{"formula": "amorphous Mo54Se34Te12", "xc": "ML-r²SCAN with HSE06's shift", "remark": "a learned potential made the glass; this method failed a lab check", "predicted Tauc gap [eV]": 2.0}
{"formula": "a-SiO₂/(Ba,Sc)Ox/a-HfO₂ (interlayer with Ba:Sc = 50:50 and 10.9×10¹⁴ cations cm⁻²)", "xc": "ML-r²SCAN", "remark": "a learned potential made the glass; this method failed a lab check; the HfO2 is largely crystalline", "threshold shift [V]": -0.87}
{"formula": "(Sc,W)Ox-inserted amorphous SiO₂/HfO₂ (inserted cations: 75% Sc, 25% W)", "xc": "ML-r²SCAN", "remark": "a learned potential made the glass; this method failed a lab check; the HfO2 is largely crystalline", "threshold shift [V]": -0.12}
{"formula": "NaHf₂Te₃", "sg": "P6̄m2", "xc": "ML-r²SCAN+D4", "predicted band gap [eV]": 0.0}
{"formula": "Mn₂TeSe", "sg": "Pm", "case": "point defect N_Se, in the growth that favours it most", "xc": "ML-r²SCAN+rVV10 with HSE06 band edges", "remark": "further charges may be stable", "formation energy with Fermi level in mid gap [eV]": 1.4}
{"formula": "a-SnO on a 4H-SiC substrate", "xc": "ML-r²SCAN with hybrid band edges", "remark": "a learned potential made the glass; this method failed a lab check", "electron barrier [eV]": 0.1}
{"formula": "ZnSiO₃(110)/Ca₃BiN(100) heterojunction", "xc": "ML-r²SCAN+rVV10 with HSE06 band edges", "valence offset (film less substrate) [eV]": -4.6}
{"formula": "junction between InP and InₓAl₁₋ₓAs (x = 0.1875), strained to Si (001)", "xc": "ML-HSE06 + SOC", "remark": "this method failed a lab check", "hole barrier from the first layer into the second [eV]": 0.1}
{"formula": "TiIr/InAs(001) interface", "xc": "ML-r²SCAN with HSE06 band edges", "remark": "this method failed a lab check", "electron barrier [eV]": -0.5}
{"formula": "GaRhZn₄", "sg": "Pmmm", "xc": "ML-r²SCAN", "shear modulus [GPa]": 49}
{"formula": "NaInO2", "sg": "P-1", "xc": "ML-r²SCAN+U and HSE06", "static dielectric constant": 10}
{"formula": "LiRhF₆", "sg": "R3̄", "case": "(101̄4) surface, from the bulk band edges", "xc": "ML-r²SCAN", "ionization potential [eV]": 8.7}
{"formula": "Y on c-BN(001)", "xc": "ML-r²SCAN with HSE06 band edges", "remark": "this method failed a lab check", "electron barrier [eV]": 3.5}
{"formula": "Y4W2Al3C3", "sg": "C2/c", "xc": "ML-r²SCAN", "bulk modulus [GPa]": 114}
{"formula": "Ga₄TeS₂O", "sg": "P4bm", "xc": "ML-r²SCAN+rVV10", "shear modulus [GPa]": 21}
{"formula": "Cd₂TeSe", "sg": "I4/mmm", "xc": "ML-r²SCAN+rVV10", "formation energy [eV/atom]": -0.5}